| formula | symmetry | theory | remark | estimated energy band gap [eV] |
|---|---|---|---|---|
| orthorhombic CaAl4S7 | Pmn21 | ML-HSE06 hybrid DFT | - | 4.46 |
| rhombohedral K5CuSb2 | R-3m | ML-HSE06 hybrid DFT | - | 1.60 |
| orthorhombic Na2SO2 | Immm | ML-HSE06 hybrid DFT | - | 3.87 |
| trigonal Pb2Bi2Se5 | P-3m1 | ML-HSE06 hybrid DFT | - | 0.84 |
| monoclinic Na3LiNiSeO6 | C2 | ML-HSE06 hybrid DFT | - | 3.55 |
| monoclinic Tl2MgSiO4 | Pc | ML-HSE06 hybrid DFT | - | 3.50 |
| tetragonal AlCr(BO3)2 | I4/m | ML-HSE06 hybrid DFT | - | 4.83 |
| tetragonal MgLa2SnC | P4/mmm | ML-HSE06 hybrid DFT | - | 0.00 |
| YIn17Al6O36 | I-4 | ML-G0W0 with spin-orbit coupling | - | 3.75 |
| Mg4Te3Se | Pmm2 | ML-G0W0 with spin-orbit coupling | - | 3.52 |
| orthorhombic K2GeO2 | Immm | ML-G0W0 with spin-orbit coupling | - | 3.85 |
| rhombohedral Sn2Ge4O9 | R3 | ML-G0W0 with spin-orbit coupling | - | 4.28 |
| Sr5RhAg2 | C2/c | ML-HSE06 hybrid DFT | - | 0.00 |
| trigonal CuSiGeHCl2 | P3m1 | ML-DD-r2SCANH with spin-orbit coupling | - | 2.20 |
| Rb2NaTlCl6 | P21/c | ML-HSE06 hybrid DFT | - | 3.61 |
| K3Zn2FeF9 | I-4 | ML-HSE06 hybrid DFT | - | 3.43 |
| rhombohedral NaPaSb2 | R-3m | ML-HSE06 hybrid DFT | - | 1.20 |
| Ra2Bi2PtRhO12 | Fmm2 | ML-HSE06 hybrid DFT | - | 1.16 |
| orthorhombic NaScZrO4 | Pmc21 | ML-HSE06 hybrid DFT | - | 5.51 |
| triclinic LaIrBO5 | P-1 | ML-HSE06 hybrid DFT | - | 0.98 |
| monoclinic Rb5TlCl6 | C2/m | ML-HSE06 hybrid DFT | - | 5.55 |
| triclinic Se12H16BN6NaS3 | P-1 | ML-HSE06 hybrid DFT | - | 2.06 |
| triclinic Sr7RbTi6Ir2O24 | P1 | ML-HSE06 hybrid DFT | - | 0.82 |
| GeMoN4H2 | Pm | ML-HSE06 hybrid DFT | - | 2.21 |
| orthorhombic LaGd3O4Br4 | Amm2 | ML-G0W0 with spin-orbit coupling | - | 6.19 |
| CaMg(TeO3)2 | P21/c | ML-DD-RSH-CAM with spin-orbit coupling | - | 5.55 |
| K2PtS2 | Immm | ML-HSE06 hybrid DFT | - | 2.40 |
| TbInF6 | Amm2 | ML-HSE06 hybrid DFT | 4f levels left out | 7.01 |
| triclinic SrLa2MnO6 | P1 | ML-HSE06 hybrid DFT | - | 3.39 |
| La2NbN3 | Cm | ML-HSE06 hybrid DFT | - | 0.00 |
| Y2HfSiON4 | I4/mcm | ML-HSE06 hybrid DFT | - | 2.51 |
| orthorhombic Li2PaNpN4 | Cmc21 | ML-HSE06 hybrid DFT | - | 2.14 |